Sr3Ga3SbSi2O14 (space group P321, no. 150), iron substituting for gallium; ML-r2SCAN with HSE06 band edges (remark: further charges may be stable); ε(-1/0) − Ev 4.43 eV
Li3TaSe4 (space group I-43m, no. 217), nitrogen substituting for selenium; ML-r2SCAN+rVV10 with HSE06 band edges (remark: further charges may be stable); ε(-1/0) − Ev 0.24 eV
Ba4Nb2TeO12 (space group R3m), K on Ba's site; ML-r2SCAN with HSE06 band edges (remark: further charges may be stable); ε(-1/0) − Ev 0.85 eV
SrCa5O6 (space group C2/m, no. 12), vanadium substituting for calcium; ML-HSE06 hybrid DFT (remark: further charges may be stable); ε(-1/0) − Ev 4.79 eV
Li4O(O2) (space group Fddd), O vacancy; ML-DD-RSH-CAM (remark: further charges may be stable); ε(-1/0) − Ev 5.07 eV
Cu2MgSiSe2S2 (space group Fmm2, no. 42), lithium substituting for magnesium; ML-HSE06 hybrid DFT (remark: further charges may be stable); ε(-1/0) − Ev 0.10 eV
Y2Pb2O7 (space group Fd-3m, no. 227), magnesium substituting for yttrium; ML-DD-RSH-CAM (remark: further charges may be stable); ε(-1/0) − Ev 1.44 eV
AgGaAl4S8 (space group P-42m, no. 111), phosphorus substituting for sulfur; ML-HSE06 hybrid DFT (remark: further charges may be stable); ε(-1/0) − Ev 1.16 eV
ZnGa2SiAs4 (space group I-42m, no. 121), chromium substituting for zinc; ML-r2SCAN with HSE06 band edges (remark: further charges may be stable); ε(-1/0) − Ev 1.15 eV
MgHg2Cd2Te5 (space group C2, no. 5), mercury vacancy defect; ML-HSE06 hybrid DFT (remark: further charges may be stable); ε(-1/0) − Ev 0.28 eV
ZnGaGeAs3 (space group Cm, no. 8), zinc on the gallium site; ML-r2SCAN+rVV10 with HSE06 band edges (remark: further charges may be stable); ε(-1/0) − Ev 0.02 eV
Ca4As2O9 (space group P21/c, no. 14), oxygen vacancy defect; ML-HSE06 hybrid DFT (remark: further charges may be stable); ε(-1/0) − Ev 4.88 eV
Y2O3 (space group Ia-3), Y vacancy; ML-HSE06 hybrid DFT (remark: further charges may be stable); ε(-1/0) − Ev 1.45 eV
CaIr2P2 (space group P3221), O on P's site; ML-r2SCAN with HSE06 band edges (remark: further charges may be stable); ε(-1/0) − Ev 0.18 eV
ordered Sc0.25Ga0.75N (space group Cm, no. 8), gallium on the nitrogen site; ML-r2SCAN with HSE06 band edges (remark: further charges may be stable); ε(-1/0) − Ev 2.53 eV
Ag3TaS4 (space group P-43m), Ag vacancy; ML-r2SCAN+rVV10 with HSE06 band edges (remark: further charges may be stable); ε(-1/0) − Ev 0.35 eV